Please note that all values here are machine-learned estimates of the indicated method's results, not actual calculations or measurements. Some random noise has been added.

If ML-estimated HSE06 is used for the defect in α-Ge made by adding the Hf_i defect to the Se2V cluster (remark: all defects neutral), the resulting interstitial trapping energy is about 2.4 eV.
Checked the ML-estimated HSE06 binding energy (positive if they attract) (between neutral defects) for Ni at an interstitial site neighboring vanadium at an interstitial site in theta-aluminum(III) oxide and got 0.8 eV.
The value we adopt for the ML-estimated r2SCAN solute segregation energy (energy with the dopant at its preferred interface site less that with it in the semiconductor) of an extra B atom between lattice sites placed at the Y₂O₃-on-Si(100) interface (remark: an idealized interface; a learned potential made the glass) is -1.8 eV.
For the magnesium–titanium complex (MgGa–TiGa) in GaAs, the association energy for neutral defects (energy cost of separating the pair) expected from ML-estimated HSE06 is about 1.7 eV.
